Properties predicted by machine learning

ML-HSE06 run on ClNa15O24Zr8 (space group P1) finished: predicted energy gap = 4.90 eV
ML-HSE06 run on O6P4 (space group Cmcm) finished: predicted energy gap = 4.74 eV
ML-HSE06 run on Ca2LaMoO6 (space group P-1) finished: predicted energy gap = 1.61 eV
ML-HSE06 run on Li15Ge4 (space group I-43d) finished: predicted energy gap = 0.00 eV
ML-HSE06 run on Cl8Hg3Sr (space group Pm-3m) finished: predicted energy gap = 3.11 eV
ML-HSE06 run on AgBi2IrO6 (space group R3) finished: predicted energy gap = 0.81 eV
ML-HSE06 run on CaCsCuH4 (space group P21/m) finished: predicted energy gap = 3.44 eV
ML-HSE06 run on BeCo3Al8O16 (space group P2221) finished: predicted energy gap = 4.83 eV
ML-DD-RSH-CAM with spin-orbit coupling run on Ba3GeO4 (space group P-4) finished: predicted energy gap = 2.92 eV
an ML model of an optimally tuned hybrid with spin-orbit coupling run on As2K5Nb3O15 (space group P4mm) finished: predicted energy gap = 4.05 eV
ML-GW (G0W0 from r2SCAN) run on Cs2O2 (space group P2/m) finished: predicted energy gap = 4.09 eV
ML-HSE06 run on BFeSn (space group I4mm) finished: predicted energy gap = 0.00 eV
ML-PBE0 run on GaO16Si7Sr (space group P1) finished: predicted energy gap = 4.33 eV
ML-HSE06 run on Co3CuNi3PdS14Se2 (space group Cm) finished: predicted energy gap = 0.00 eV
ML-GW (G0W0 from r2SCAN) run on Al3Ca4LiN6 (space group Im-3m) finished: predicted energy gap = 3.76 eV
ML-DD-RSH-CAM with spin-orbit coupling run on ordered Zn0.75Cd0.25S (space group Pmn21) finished: predicted energy gap = 3.66 eV
ML-HSE06 run on Sr2NbI6 (space group R-3) finished: predicted energy gap = 1.77 eV
ML-HSE06 run on CsS4TlY2 (space group P-6m2) finished: predicted energy gap = 2.67 eV
ML-HSE06 run on F17Sn3ThZr (space group P21/c) finished: predicted energy gap = 5.10 eV
ML-HSE06 run on TiAgI2F20 (space group C2/m) finished: predicted energy gap = 2.72 eV
ML-HSE06 run on C3Ga2N14Si6 (space group P21) finished: predicted energy gap = 4.79 eV
ML-HSE06 run on NbRu3SnSb3 (space group R3) finished: predicted energy gap = 0.46 eV
ML-HSE06 run on C13H7Li2FO2 (space group P21) finished: predicted energy gap = 3.60 eV
ML-HSE06 run on TbNiGe2 (space group Cmcm) (remark: 4f levels left out) finished: predicted energy gap = 0.00 eV